Estimated by a model fitted to DFT

alpha-Al2O3 [R-3c], Lu–Ca complex (Lu_Al–Ca_Al) | ML-DFT-HSE06 | E_b ((Ca_Al-Lu_Al)[0] formed from Ca_Al[0] + Lu_Al[0], isolated defects minus complex) 0.28 eV
4H-CSi, vacancy–Sb complex (V_C–Sb_Si) | ML-estimated DFT-HSE06 | E_b (neutral pair from neutral constituents, isolated defects minus complex) 2.97 eV
monoclinic HfO2 [P21/c], Cu–Ag complex (Cu_i–Ag_Hf) | ML-estimated DFT-HSE06 | E_b (neutral pair from neutral constituents, isolated defects minus complex) 6.79 eV
O2Si [P3221], interstitial Pt (Pt_i) diffusion, α-quartz, 1+ charge state | ML-DFT-r2SCAN | migration barrier 0.6 eV